Surrogate-model predictions for materials that may not exist (not simulated directly):

Bi3SbTe6 [No. 166], I_{Te}, in the growth that favours it most by ML-r²SCAN+rVV10 with HSE06 band edges (remark: further charges may be stable) → formation energy with Fermi level in mid gap 0.66 eV
Cl2GeSe [No. 52], Si_{Ge} by an ML model of the study of a defect (r²SCAN+rVV10, against HSE06's band edges, with one trapped carrier's self-interaction removed) (remark: further charges may be stable) → defect's formation energy in mid-gap, under the growth that favours it 0.26 eV
CsTbS2 (cesium terbium sulfide) [No. 194], N_{S} by an ML model of the study of a defect (r²SCAN+rVV10, against HSE06's band edges) (remark: further charges may be stable) → defect's formation energy in mid-gap, under the growth that favours it 1.83 eV
CsHoK2O8P2 [No. 164], Mg_{Ho}, in the growth that favours it most by ML-r²SCAN with HSE06 band edges (remark: further charges may be stable) → formation energy with Fermi level in mid gap -0.82 eV
MgIn2S4 [Fd-3m], Al on Mg's site, in the growth that favours it most by ML-r²SCAN with HSE06 band edges (remark: further charges may be stable) → formation energy with Fermi level in mid gap -0.50 eV
Mg5ZnO6 (magnesium zinc oxide) [No. 12], N_{O}, in the growth that favours it most by ML-r²SCAN with HSE06 band edges (remark: further charges may be stable) → formation energy with Fermi level in mid gap 2.86 eV
α-hafnium tungstate, Tm_{Hf}, in the growth that favours it most by ML-r²SCAN with HSE06 band edges (remark: further charges may be stable) → formation energy with Fermi level in mid gap 0.78 eV
Sc3Ga5O12 (scandium gallium oxide) [No. 230], F_{O}, in the growth that favours it most by ML-r²SCAN with HSE06 band edges (remark: further charges may be stable) → formation energy with Fermi level in mid gap -0.06 eV
AgGaIn2S4 (silver gallium indium sulfide) [No. 121], v_{Ag}, in the growth that favours it most by ML-r²SCAN with HSE06 band edges (remark: further charges may be stable) → formation energy with Fermi level in mid gap 0.26 eV
CdHg2P12Sn4Zn3 [No. 2], v_{P}, in the growth that favours it most by ML-r²SCAN with HSE06 band edges (remark: further charges may be stable) → formation energy with Fermi level in mid gap 1.31 eV
KLi2SbS4 [I-42m], S vacancy, in the growth that favours it most by ML-r²SCAN with HSE06 band edges (remark: further charges may be stable) → formation energy with Fermi level in mid gap 0.94 eV
FeSc15O24 [R3m], Ti on Sc's site, in the growth that favours it most by ML-r²SCAN with HSE06 band edges (remark: further charges may be stable) → formation energy with Fermi level in mid gap -0.73 eV